Estimated by a model fitted to DFT

{"compound": "4H-SiC", "space_group": "P63mc", "system": "complex of Te on the C sublattice and the Cu interstitial at nearest-neighbour separation", "method": "ML-estimated HSE06", "reaction energy gain for Te_C(+2) + Cu_i(+1) → Te_C–Cu_i(+3) [eV]": -0.71}
{"compound": "wurtzite AlN", "system": "Y on the Al site beside In substituting for Al", "method": "surrogate HSE06", "remark": "shallow levels aren't counted", "transition level below conduction band (+1/0) [eV]": 5.47}
{"compound": "β-Ga2O3", "system": "Li_Ga-Na_i complex", "method": "ML-HSE06", "binding energy (positive if they attract) (Li_Ga(+1) + Na_i(+1) → Li_Ga–Na_i(+2)) [eV]": 0.28}
{"compound": "monoclinic ZrO2", "space_group": "P21/c", "system": "Re_Zr-N_i complex", "method": "ML-predicted HSE06", "association energy for Re_Zr(+2) + N_i(-1) → Re_Zr–N_i(+1) [eV]": 1.25}
{"compound": "monoclinic HfO2", "system": "Nb at a site normally held by Hf next to C substituting for Hf", "method": "surrogate HSE06", "charge-conserving binding energy for C_Hf(+3) + Nb_Hf(+1) → C_Hf–Nb_Hf(+4) [eV]": -0.07}
{"compound": "α-Al2O3", "space_group": "R-3c", "system": "interstitial F next to interstitial Na", "method": "ML-HSE06", "remark": "shallow levels aren't counted", "ε(0/-2) above the valence band maximum [eV]": 8.01}
{"compound": "β-Si3N4", "system": "interstitial Na next to one Si atom in place of a host N atom", "method": "ML-predicted HSE06", "remark": "shallow levels aren't counted", "ε(+2/0) referenced to the valence band edge [eV]": 2.45}
{"compound": "rock-salt MgO", "system": "Fe substituting for Mg next to Se replacing an O atom", "method": "ML-predicted HSE06", "binding energy (positive if they attract) (between neutral defects) [eV]": 0.57}
{"compound": "α-quartz SiO2", "system": "Ba-on-Si substitution and Zn occupying one Si site on neighbouring sites", "method": "estimated HSE06", "binding energy (positive if they attract) (Fermi level at the conduction band's bottom) [eV]": -2.02}
{"compound": "bixbyite In2O3", "system": "nearest-neighbor pair of substitutional molybdenum on the indium sublattice and beryllium in place of one indium atom", "method": "ML-predicted HSE06", "remark": "shallow levels aren't counted", "+2/+1 ionization level above the VBM [eV]": 2.06}
{"compound": "wurtzite GaN", "space_group": "P63mc", "system": "extra Ga atom between lattice sites as a nearest neighbour of Be at an interstitial site", "method": "ML-estimated HSE06", "remark": "shallow levels aren't counted", "transition level above valence band (+2/+1) [eV]": 2.59}
{"compound": "diamond cubic Si", "system": "Au_Si substitutional defect and Sn substituting for Si on neighbouring sites", "method": "ML-HSE06", "pair binding energy for a Fermi level at mid-gap [eV]": 0.22}